Surrogate-model predictions for known or invented materials (not first-principles results).

ML-r2SCAN predicts that Cu₅V₁₄Zr₂Si [P6̄2c] has a predicted bandgap of 0.00 eV.
ML-r2SCAN gives Hg5H4F6 [Cmce] a predicted bandgap of 1.43 eV.